Machine-learning estimates, not calculations

estimated r2SCAN+rVV10 run on MoP2(010) (Cmc2_1)/LaSe(100) (Fm-3m) interface finished: work of interfacial separation = 1.7 J/m^2
estimated r2SCAN+rVV10 run on Re(0001) (P6_3/mmc)/Ti3Al(0001) (P6_3/mmc) interface finished: work of interfacial separation = 5.19 J/m^2
estimated r2SCAN+rVV10 run on Ru5Si3(100) (Pbam)/GaPO4(0001) (P3_121) interface (remark: this method failed a lab check: work of separation) finished: work of interfacial separation = 2.22 J/m^2
estimated r2SCAN+rVV10 run on ZrW2(100) (Fd-3m)/SrS2(001) (I4/mcm) interface (remark: this method failed a lab check: work of separation) finished: work of interfacial separation = 3.26 J/m^2
estimated r2SCAN+rVV10 run on Pt2Si(101) (I4/mmm)/GeTe(100) (Fm-3m) interface (remark: this method failed a lab check: work of separation) finished: work of interfacial separation = 1.33 J/m^2
estimated r2SCAN+rVV10 run on Sn(100) on N-ended Ta2N(0001) (ε-Fe2N structure) (remark: this method has passed no lab check, and failed one on pairs that react) finished: work of separation (WoS) = 0.98 J/m^2
estimated r2SCAN+rVV10 run on R-3m Bi(0001) on P63/mmc Ta2GaC(0001) finished: work of interfacial separation = 1.84 J/m^2
estimated r2SCAN+rVV10 run on fluorite-structured CeO2(110)–Tl(0001) interface (remark: this method failed a lab check: a work of adhesion's change between two substrates) finished: work of separation (WoS) = 0.87 J/m^2
estimated r2SCAN+rVV10 run on AgInSe2(101) (I-42d)/HoAuSn(110) (F-43m) interface finished: work of interfacial separation = 1.42 J/m^2
estimated r2SCAN+rVV10 run on Nb2GaC(0001) (P6_3/mmc)/XeF3(10-1) (P2_1/c) interface (remark: this method failed a lab check: work of separation) finished: work of interfacial separation = 6.44 J/m^2
estimated r2SCAN+rVV10 run on WB(001) (I4_1/amd)/CoSi2(110) (Fm-3m) interface finished: work of interfacial separation = 3.99 J/m^2
estimated r2SCAN+rVV10 run on P63/mmc Zn(0001) on P-3m1 Zr5Te6(10-11) finished: work of interfacial separation = 0.65 J/m^2
estimated r2SCAN+rVV10 run on Ac(111) (Fm-3m)/Yb(111) (Fm-3m) interface finished: work of interfacial separation = 1.49 J/m^2
estimated r2SCAN+rVV10 run on Imma BaAg2(121) on P3121 GeO2(10-10) (remark: this method failed a lab check: work of separation) finished: work of interfacial separation = 2.23 J/m^2
estimated r2SCAN+rVV10 run on C40-structured TaSi2(11−21)–Au(001) interface (remark: this method has passed no lab check, and failed one on pairs that react) finished: work of separation (WoS) = 2.76 J/m^2
estimated r2SCAN+rVV10 run on SiC(10−10) (4H type)–Sb(0001) interface (remark: this method failed its lab check) finished: work of separation (WoS) = 1.34 J/m^2